Neural-network predictions

When bilayer Tl2SeO3 is calculated with ML-r2SCAN+rVV10 (remark: this method failed a lab check), the work of adhesion (W$_{ad}$) is 0.368 J m-2. When MgZnGa$_4$Se$_8$ (Pbcn) is calculated with ML-r2SCAN, the ion-clamped dielectric constant (r²SCAN) is 6.32. We ran ML-r2SCAN+rVV10 on amorphous Ti47Pd32La21 oxide (remark: a learned potential made the glass) and found that its tensile modulus is 94 GPa. When a (201) slab of HfTaN (Pnma) is calculated with ML-r2SCAN, the surface energy γ is 2.52 J m-2. When AlAs/ZnS0.6875Se0.125Te0.1875 on InP(001) is calculated with ML-HSE06 + spin-orbit coupling (remark: this method failed a lab check), the valence band discontinuity ΔE$_v$ (positive if higher in AlAs) is 0.25 eV. When the ThOTe(001)/BaSnO$_3$(110) interface, fit 2 is calculated with ML-r2SCAN+rVV10 with HSE06 band edges, the valence band discontinuity ΔE$_v$ (positive if higher in ThOTe) is 2.50 eV. When the (10-1) surface of Ba2GeO4 (P21/c) (from the bulk band edges) is calculated with ML-r2SCAN, the VBM depth below vacuum is 5.60 eV. We ran ML-r2SCAN with hybrid band edges on a-Si$_{0.7}$Al$_{0.3}$O$_{1.13}$N$_{0.48}$ on GaSb (remark: a learned potential made the glass; this method failed a lab check) and found that its conduction band offset (CBO, Si$_{0.7}$Al$_{0.3}$O$_{1.13}$N$_{0.48}$ relative to GaSb) is 3.20 eV. We ran ML-r2SCAN on the (112) surface of Pr3MgAl (Cmcm) and found that its surface energy γ is 0.92 J m-2. We ran ML-r2SCAN+rVV10 with HSE06 band edges on the Ba$_3$P$_{14}$(010)/Bi$_2$Se$_3$(0001) interface and found that its valence band discontinuity ΔE$_v$ (positive if higher in Ba$_3$P$_{14}$) is -0.03 eV. We ran ML-r2SCAN+rVV10 on Bi(0001) on Mo2C(101) (ζ-Fe2N structure) (remark: this method failed a lab check) and found that its separation work is 1.73 J m-2. We ran ML-r2SCAN+rVV10 on melt-quenched amorphous SbTe (atomic ratio Sb:Te = 67:33) (remark: a learned potential made the glass) and found that its mass density ρ$_m$ is 6.07 g/cc.